Sc3La2Ge in Fmmm, #69 by ML-DFT (r2SCAN) => ω_p,max 2.1 eV